Estimates for ideal, clean interfaces

{"compound": "Cr3C2 (001) on top of CoAl (110)", "method": "surrogate r2SCAN+rVV10", "work of separation per unit area [J/m²]": 4.24}
{"compound": "B-terminated aluminium diboride-structured TaB2 (0001) with a Li (110) overlayer", "method": "surrogate r2SCAN+rVV10", "remark": "this method has passed no lab check, and failed one on pairs that react", "interface separation energy [J/m²]": 3.51}
{"compound": "P63/mmc Zr(0001) on R-3m PtCoO2(01-12)", "method": "surrogate r2SCAN+rVV10", "work of separation per unit area [J/m²]": 4.51}
{"compound": "zinc-blende BN (111)B on top of GaSb (111)A", "method": "surrogate r2SCAN+rVV10", "work of separation per unit area [J/m²]": 1.57}
{"compound": "PtSb (10-11) on top of PbSe (100)", "method": "surrogate r2SCAN+rVV10", "remark": "this method failed a lab check: work of separation", "work of separation per unit area [J/m²]": 0.98}
{"compound": "Ti4O5 (001) on top of WB (001)", "method": "surrogate r2SCAN+rVV10", "work of separation per unit area [J/m²]": 2.96}
{"compound": "P42/m La2Pd2O5(100) on Pnma Sr2Sn(100)", "method": "surrogate r2SCAN+rVV10", "work of separation per unit area [J/m²]": 1.19}
{"compound": "Ca (100) on top of BaHfN2 (001)", "method": "surrogate r2SCAN+rVV10", "remark": "this method failed a lab check: work of separation", "work of separation per unit area [J/m²]": 1.17}